# Output of a DFT surrogate for materials that may not exist (not first-principles results)

Q: What does ML-r2SCAN meta-GGA give for a Mo3Co gate on hafnium oxide (remark: a learned potential made the glass; this method failed a lab check)?
A: The effective work function is 3.92 eV.

Task: estimate the ML-r2SCAN meta-GGA result for a calcium gate on alumina, with 4.5 O/nm² at the interface (remark: a learned potential made the glass; this method failed a lab check).
Answer: effective work function 3.17 eV

Q: What does ML-r2SCAN meta-GGA give for largely disordered Pb on amorphous HfSiO4 with 7 O/nm² between them (remark: a learned potential made the glass; this method failed a lab check)?
A: The effective work function is 4.85 eV.

Task: estimate the ML-r2SCAN meta-GGA result for crystalline Ag3Cu on amorphous ZrO2 with 7 O/nm² between them (remark: a learned potential made the glass; this method failed a lab check).
Answer: effective work function 5.95 eV

Task: estimate the ML-r2SCAN meta-GGA result for Lu3Os on amorphous ZrO2 (remark: a learned potential made the glass; this method failed a lab check).
Answer: effective work function 3.56 eV

Q: What does ML-r2SCAN meta-GGA give for crystalline ZrAlC2 on amorphous HfO2 with 7 O/nm² between them (remark: a learned potential made the glass; this method failed a lab check)?
A: The effective work function is 4.38 eV.

Task: estimate the ML-r2SCAN meta-GGA result for crystalline Zr3PtC4 on amorphous Al2O3 (remark: a learned potential made the glass; this method failed a lab check).
Answer: effective work function 4.18 eV

Q: What does ML-r2SCAN meta-GGA give for a crystalline Ti3WN4 gate on hafnium oxide (remark: a learned potential made the glass; this method failed a lab check)?
A: The effective work function is 3.70 eV.

Q: What does ML-r2SCAN meta-GGA give for a crystalline TaMnC2 gate on hafnium silicate, with 7 O/nm² at the interface (remark: a learned potential made the glass; this method failed a lab check)?
A: The effective work function is 4.58 eV.

Task: estimate the ML-r2SCAN meta-GGA result for a largely disordered PtY gate on alumina (remark: a learned potential made the glass; this method failed a lab check).
Answer: effective work function 3.40 eV

Task: estimate the ML-r2SCAN meta-GGA result for an AlRh gate on zirconia (remark: a learned potential made the glass; this method failed a lab check).
Answer: effective work function 4.07 eV

Task: estimate the ML-r2SCAN meta-GGA result for a MoY gate on zirconia (remark: a learned potential made the glass; this method failed a lab check).
Answer: effective work function 3.57 eV

Q: What does ML-r2SCAN meta-GGA give for TlSn on amorphous HfO2 (remark: a learned potential made the glass; this method failed a lab check)?
A: The effective work function is 4.06 eV.

Task: estimate the ML-r2SCAN meta-GGA result for a zinc gate on hafnium oxide (remark: a learned potential made the glass; this method failed a lab check).
Answer: effective work function 3.85 eV

Task: estimate the ML-r2SCAN meta-GGA result for an Ir3Ti gate on zirconia (remark: a learned potential made the glass; this method failed a lab check).
Answer: effective work function 4.57 eV

Q: What does ML-r2SCAN meta-GGA give for a crystalline V3NbC4 gate on alumina, with 4.5 O/nm² at the interface (remark: a learned potential made the glass; this method failed a lab check)?
A: The effective work function is 4.13 eV.

Task: estimate the ML-r2SCAN meta-GGA result for an osmium monosilicide gate on zirconia, with 7 O/nm² at the interface (remark: a learned potential made the glass; this method failed a lab check).
Answer: effective work function 4.32 eV

Q: What does ML-r2SCAN meta-GGA give for largely disordered IrLu on amorphous ZrO2 (remark: a learned potential made the glass; this method failed a lab check)?
A: The effective work function is 3.59 eV.

Q: What does ML-r2SCAN meta-GGA give for a crystalline V3TaN4 gate on zirconia, with 4.5 O/nm² at the interface (remark: a learned potential made the glass; this method failed a lab check)?
A: The effective work function is 4.94 eV.

Q: What does ML-r2SCAN meta-GGA give for a Pt3Mg gate on alumina, with 4.5 O/nm² at the interface (remark: a learned potential made the glass; this method failed a lab check)?
A: The effective work function is 5.42 eV.

Q: What does ML-r2SCAN meta-GGA give for Bi3Co on amorphous HfO2 with 7 O/nm² between them (remark: a learned potential made the glass; this method failed a lab check)?
A: The effective work function is 5.00 eV.

Q: What does ML-r2SCAN meta-GGA give for crystalline Hf3Sn on amorphous ZrO2 (remark: a learned potential made the glass; this method failed a lab check)?
A: The effective work function is 3.61 eV.

Task: estimate the ML-r2SCAN meta-GGA result for crystalline Ta3HfN4 on amorphous SiO2 (remark: a learned potential made the glass; this method failed a lab check).
Answer: effective work function 4.65 eV

Q: What does ML-r2SCAN meta-GGA give for a Ru3V gate on hafnium oxide, with 2 O/nm² at the interface (remark: a learned potential made the glass; this method failed a lab check)?
A: The effective work function is 4.38 eV.

Q: What does ML-r2SCAN meta-GGA give for TaAl on amorphous HfSiO4 (remark: a learned potential made the glass; this method failed a lab check)?
A: The effective work function is 4.03 eV.

Q: What does ML-r2SCAN meta-GGA give for a largely disordered BeIr gate on alumina (remark: a learned potential made the glass; this method failed a lab check)?
A: The effective work function is 4.58 eV.

Task: estimate the ML-r2SCAN meta-GGA result for a crystalline W3Ti gate on zirconia, with 4.5 O/nm² at the interface (remark: a learned potential made the glass; this method failed a lab check).
Answer: effective work function 3.98 eV

Task: estimate the ML-r2SCAN meta-GGA result for an Ir3Ag gate on hafnium silicate (remark: a learned potential made the glass; this method failed a lab check).
Answer: effective work function 4.53 eV

Q: What does ML-r2SCAN meta-GGA give for Sr3Tc on amorphous HfO2 (remark: a learned potential made the glass; this method failed a lab check)?
A: The effective work function is 3.24 eV.

Task: estimate the ML-r2SCAN meta-GGA result for Zr3Be on amorphous Al2O3 (remark: a learned potential made the glass; this method failed a lab check).
Answer: effective work function 3.67 eV

Task: estimate the ML-r2SCAN meta-GGA result for Ta3Ba on amorphous Al2O3 (remark: a learned potential made the glass; this method failed a lab check).
Answer: effective work function 3.27 eV

Task: estimate the ML-r2SCAN meta-GGA result for a crystalline Pt3Sr gate on zirconia (remark: a learned potential made the glass; this method failed a lab check).
Answer: effective work function 4.25 eV